Estimated by a model fitted to DFT

formula; space group; case; theory; migration barrier [eV]
silicon carbide (SiC); F-43m; migration of the Co interstitial, 3C, 3+ charge state; estimated r²SCAN; 3.42
GeO2; P3121; C migration by the interstitial mechanism, α-quartz, charge 0; estimated HSE; 2.26
AlN; P63mc; C migration by the interstitial mechanism, wurtzite, charge +4; ML-predicted HSE; 1.96
ZrO2; P21/c; B migration by the vacancy mechanism, monoclinic, on Zr's site, paired with a vacancy of Zr, charge -5; ML-HSE; 2.07
lanthanum oxide (La₂O₃); P-3m1; migration of the Cl interstitial, hexagonal, 3+ charge state; ML-estimated HSE; 1.72
BN; F-43m; Nb migration by the interstitial mechanism, zinc-blende, charge +1; ML-estimated r²SCAN; 2.02
indium phosphide (InP); F-43m; migration of the N interstitial, zinc-blende, 1- charge state; surrogate r²SCAN; 1.56
aluminum arsenide (AlAs); F-43m; migration of the Se_As–V_As pair, zinc-blende, 2- charge state; surrogate r²SCAN; 2.96
SiGe; F-43m; Ba migration by the interstitial mechanism, ordered zinc-blende, charge +2; surrogate r²SCAN; 1.46
HfO2; P21/c; B migration by the interstitial mechanism, monoclinic, charge -1; ML-r²SCAN; 1.88
tin dioxide (SnO₂); P4₂/mnm; migration of the Co interstitial, rutile, 1+ charge state; ML-r²SCAN; 0.51